Estimated by a model fitted to DFT

Compound, Case, Functional, Result
ZB GaAs, P replacing a Ga atom paired with interstitial Be, ML-HSE06, energy gain upon P_Ga(0) + Be_i(0) → P_Ga–Be_i(0) 1.19 eV
β-Ga2O3, Hf-on-Ga substitution and As on the Ga sublattice side by side, surrogate HSE06, charge-neutral pair binding energy 0.19 eV